Machine-learning estimates, not calculations

According to ML-predicted r²SCAN+rVV10, Fm-3m Pd(100) on R-3m KLaS2(10-14) (remark: this method failed a lab check: work of separation) has an ideal work of separation of 1.51 J/m².
At the ML-predicted r²SCAN+rVV10 level, rhombohedral PdCoO₂(01-12) on antiperovskite Ti₃InN(100) shows an ideal work of separation of 3.6 J/m².
At the ML-predicted r²SCAN+rVV10 level, an Al₃Sc(111) coating on β-NaFeO2-structured LiGaO₂(100) (remark: this method failed a lab check: a work of adhesion's change between two substrates) shows an ideal work of separation of 2.36 J/m².
At the ML-predicted r²SCAN+rVV10 level, orthorhombic MgGeN₂(010) on orthorhombic SrCO₃(100) shows an ideal work of separation of 0.84 J/m².
At the ML-predicted r²SCAN+rVV10 level, L12 ScRh₃(100) on pyrite-type PdAs₂(100) shows an ideal work of separation of 3.37 J/m².
According to ML-predicted r²SCAN+rVV10, perovskite SrBiO₃(011) on rhombohedral Ba₂BiSbO₆(0001) has an ideal work of separation of 1.7 J/m².
According to ML-predicted r²SCAN+rVV10, tetragonal Hf₃Ge₂(110) on tetragonal Mo₅Si₃(100) has an ideal work of separation of 4.25 J/m².
According to ML-predicted r²SCAN+rVV10, a Ce(111) coating on M′-fergusonite-structured YTaO₄(−111) (remark: this method failed a lab check: a work of adhesion's change between two substrates) has an ideal work of separation of 1.63 J/m².
At the ML-predicted r²SCAN+rVV10 level, marcasite-type CuSe₂(010) on hexagonal WB₂(0001) shows an ideal work of separation of 4.05 J/m².
At the ML-predicted r²SCAN+rVV10 level, B2 ErMg(111) on cubic Li₃Sb(111) (remark: this method failed a lab check: work of separation) shows an ideal work of separation of 1.26 J/m².
According to ML-predicted r²SCAN+rVV10, Al(001) on CoSi(110) (FeSi structure) (remark: this method has passed no lab check, and failed one on pairs that react) has an ideal work of separation of 2.43 J/m².
According to ML-predicted r²SCAN+rVV10, orthorhombic Si₂N₂O(100) on perovskite YScO₃(110) has an ideal work of separation of 3 J/m².
According to ML-predicted r²SCAN+rVV10, hexagonal LaSeF(10-12) on rhombohedral RbSmO₂(10-11) has an ideal work of separation of 0.9 J/m².
According to ML-predicted r²SCAN+rVV10, Pm-3m VTc(111) on Fm-3m NiSi2(111) has an ideal work of separation of 4.33 J/m².
At the ML-predicted r²SCAN+rVV10 level, cubic Ir(111) on tetragonal CuBSe₂(103) (remark: this method failed a lab check: work of separation) shows an ideal work of separation of 1.76 J/m².
According to ML-predicted r²SCAN+rVV10, δ-Ni₂Si(001) on C15 MgCu₂(100) has an ideal work of separation of 3.34 J/m².
At the ML-predicted r²SCAN+rVV10 level, P6/mmm LaZn5(10-10) on P63/mmc Re(10-10) shows an ideal work of separation of 3.35 J/m².
According to ML-predicted r²SCAN+rVV10, Ir(001) on La2SiO5(−101) (X1 oxyorthosilicate structure) (remark: this method failed a lab check: a work of adhesion's change between two substrates) has an ideal work of separation of 1.28 J/m².
At the ML-predicted r²SCAN+rVV10 level, Pm-3m AuZn(111) on P63/mmc Pt2Si3(0001) shows an ideal work of separation of 2.33 J/m².
According to ML-predicted r²SCAN+rVV10, Fm-3m Pd(111) on R-3c TeO3(0001) (remark: this method failed a lab check: work of separation) has an ideal work of separation of 2.64 J/m².
At the ML-predicted r²SCAN+rVV10 level, orthorhombic ZrGe₂(010) on rhombohedral CsICl₂(01-12) (remark: this method failed a lab check: work of separation) shows an ideal work of separation of 1.6 J/m².
According to ML-predicted r²SCAN+rVV10, hexagonal SrAs(10-10) on tetragonal ZnCN₂(110) has an ideal work of separation of 0.95 J/m².
According to ML-predicted r²SCAN+rVV10, orthorhombic Nb₅B₆(010) on hexagonal Hf(0001) has an ideal work of separation of 4.46 J/m².
According to ML-predicted r²SCAN+rVV10, Ca(001) on B-ended TiB2(0001) (aluminium diboride structure) (remark: this method has passed no lab check, and failed one on pairs that react) has an ideal work of separation of 3.4 J/m².
According to ML-predicted r²SCAN+rVV10, tetragonal Sr₄As₂O(001) on α-GaGeTe(0001) has an ideal work of separation of 0.39 J/m².
At the ML-predicted r²SCAN+rVV10 level, cubic LaPd₃(111) on hexagonal Al₅C₃N(0001) (remark: this method failed a lab check: work of separation) shows an ideal work of separation of 1.53 J/m².
According to ML-predicted r²SCAN+rVV10, hexagonal WC(10-10) on cubic YPd₃(100) has an ideal work of separation of 4 J/m².
According to ML-predicted r²SCAN+rVV10, paraelectric BaAl₂O₄(0001) on rhombohedral Ga₂O₃(10-11) has an ideal work of separation of 2.41 J/m².
At the ML-predicted r²SCAN+rVV10 level, Pbcn FeAl3Si2(100) on P3121 IrGe4(10-11) shows an ideal work of separation of 2 J/m².
According to ML-predicted r²SCAN+rVV10, hexagonal Sr(0001) on CaCu5-type ThIr₅(10-10) has an ideal work of separation of 2.98 J/m².
At the ML-predicted r²SCAN+rVV10 level, tetragonal Sn(100) on hexagonal Hf(10-10) shows an ideal work of separation of 2.82 J/m².
At the ML-predicted r²SCAN+rVV10 level, tetragonal CrO₂(110) on cubic SrZrO₃(110) (remark: this method failed a lab check: work of separation) shows an ideal work of separation of 1.23 J/m².